{"compound": "film of Zn₃Bi on ZrO₂", "method": "ML-r2SCAN", "remark": "a learned potential made the glass", "work of separation W_sep without relaxation [J m⁻²]": 0.56}
{"compound": "Ba₂Ti₉Nb₃In₄PdRu₃", "space_group": "Pmmm, no. 47", "method": "ML-r2SCAN", "intraband plasma frequency [eV]": 2.32}
{"compound": "CaNi₇", "space_group": "P4̄3m, no. 215", "method": "ML-r2SCAN", "estimated energy gap [eV]": 0.00}
{"compound": "amorphous Ge₂₇Te₆₀Se₁₃", "method": "an ML model of a learned potential", "density [g/cm³]": 5.15}
{"compound": "Ba3NbP4", "space_group": "Pnma", "method": "ML-r2SCAN+rVV10", "intraband plasma frequency [eV]": 1.36}
{"compound": "KBaYSi₂O₇", "space_group": "P2₁/c, no. 14", "system": "silver-on-silicon substitution, in the growth that favours it most", "method": "ML-r2SCAN with HSE06 band edges", "remark": "further charges may be stable", "defect formation enthalpy with the Fermi energy at midgap [eV]": 2.42}
{"compound": "Pm3̄m NiAl (110) contact to R3̄c CaCO₃ (101̄4)", "method": "ML-r2SCAN+rVV10 with HSE06 band edges", "remark": "this method failed a lab check", "n-type Schottky barrier [eV]": 3.27}
{"compound": "Cs₂LiBiBr₆", "space_group": "Fm3̄m, no. 225", "system": "(1 1 0) surface", "method": "ML-r2SCAN+rVV10", "surface energy [J m⁻²]": 0.26}